Estimates, from a fitted model

compound | ML-estimated thermal conductivity k [W/(m K)]
CdSi2Sn, 15
Ba2Pt3O8 (R-3m), 5.7
Cu0.55Ag0.4In0.9Sm0.1Te2, 1.1
ordered Al0.2Ga0.8Sb, 13
PrTb3Se6 (P21/m), 1.1
Gd2SiO5, 2.7
Ge0.68Sn0.32, 10
CeP12Rh4, 10
NbCoPb, 6.8
Ba4GdB3O10 (Cm), 1.5
Li0.7Na0.3InSe2, 1.9
RuNiP, 13
Hf0.4Fe0.6C0.82, 12
K4PbF6, 1.1
Cs3BSe3, 0.58
Cd2SnTe3, 0.66
Nd0.02Yb0.98VO4, 4.2
RbGaTe2 (I-42d), 1.3
Ho2Mo3Cl4O8, 2.9
LaBi2PS2O5, 1.1
Ca5In2Bi6, 10
Ni3Sb2Se2, 18
Mn3Te6As2, 1.4
CuSbSO, 1.2